Properties predicted by machine learning for real and hypothetical materials (not calculations)

According to ML-r2SCAN+U+rVV10, Ca$_2$SiMoO$_6$ (#14) (remark: without LO-TO splitting) has a top zone-centre optical mode of 847 1/cm.
According to ML-r2SCAN+rVV10 with HSE06 band edges, tin substituting for arsenic in SiAs (#12) (remark: further charges may be stable) has a charge-state transition level (0/-) referenced to the VBM of 0.27 eV.
At the ML-DFT-r2SCAN level, the TiY/SiO$_2$ interface (remark: a learned potential made the glass) shows an unrelaxed work of separation of 3.22 J m⁻².
According to ML-DFT-r2SCAN, Si$_3$Cu$_2$Au$_3$ (#63) has a ΔH$_f$ of 0.03 eV per atom.
According to ML-DFT-r2SCAN, HoSnO$_2$N (#62) has a static k value of 21.3.
At the ML-r2SCAN+rVV10 level, Pd$_7$InS$_2$ (#139) shows a direction-averaged coefficient of linear thermal expansion (CLTE) at 300 K of 13.1 ppm/°C.
According to ML-DFT-HSE06, the arsenic vacancy in RuAsSe (#14) (remark: further charges may be stable) has a charge-state transition level (0/-) referenced to the VBM of 0.59 eV.
At the ML-DFT-r2SCAN level, Li2MnSiS4 (Pna21) shows a CBM effective mass of 5.0 mₑ.
At the ML-DFT-HSE06 level, SiF$_4$ (#88) shows an estimated bandgap of 9.84 eV.
At the ML-r2SCAN+rVV10 level, Cs$_2$Au$_2$HgBi$_2$ (#12) (temperature: 300) shows a direction-averaged phonon thermal conductivity of the isotopically pure crystal at 300 K from the Boltzmann transport equation with r2SCAN of 0.37 W/(m K).
According to ML-r2SCAN+rVV10, amorphous P41W30Si29 oxide (remark: a learned potential made the glass) has a Young's modulus (Y) of 45.1 GPa.
At the ML-r2SCAN+rVV10 with HSE06 band edges level, P-43m Cu3TaS4(110) on Fm-3m KBr(110) shows a valence band offset (Cu$_3$TaS$_4$ relative to KBr) of 1.88 eV.
At the ML-DFT-HSE06 level, Sr$_4$Ni$_3$O$_{10}$ (#64) shows an estimated bandgap of 2.29 eV.
According to ML-r2SCAN+rVV10, Si$_{21}$GeC$_{23}$ (#43) has a ΔH$_f$ of -0.21 eV per atom.
According to ML-r2SCAN with hybrid band edges, the GaN–Ti$_{0.6}$Ge$_{0.4}$O$_{1.16}$N$_{0.29}$ interface (remark: a learned potential made the glass; this method failed a lab check) has an electron injection barrier of 0.70 eV.
At the ML-DFT-r2SCAN level, KNaGdScS$_4$ (#10) shows a hole effective mass of 0.99 mₑ.
At the ML-DFT-r2SCAN level, CuHfTaTe$_5$ (#12) shows an unscreened plasma frequency ω$_p$ from the r²SCAN functional of 1.38 eV.
At the ML-DFT-r2SCAN level, Cu$_3$SiC$_2$SeS (#5) shows a shear modulus G of 51 GPa.
According to ML-DFT-r2SCAN, Sc$_3$RhO (#63) has a compression modulus of 122 GPa.
At the ML-DFT-HSE06 level, nitrogen substituting for oxygen in Zn$_2$As$_2$O$_7$ (#15) (remark: further charges may be stable) shows a charge-state transition level (0/-) referenced to the VBM of 1.75 eV.
According to ML-DFT-r2SCAN, Ni$_3$S$_4$ (#227) has a plasma frequency of 2.87 eV.
At the ML-DFT-r2SCAN level, Sr9Co2Cu6O17 (P63/mmc) shows a ΔH$_f$ of -2.03 eV per atom.
According to ML-r2SCAN+rVV10, Hf$_3$Sn$_2$Sb$_2$As$_3$ (#5) (remark: without LO-TO splitting) has a top zone-centre optical mode of 216 1/cm.
According to ML-r2SCAN with HSE06 band edges, tin substituting for bismuth in Bi$_{12}$TiO$_{20}$ (#197) (in the growth that favours it most) (remark: further charges may be stable) has an E$_{form}$ (E$_F$ at midgap) of 1.33 eV.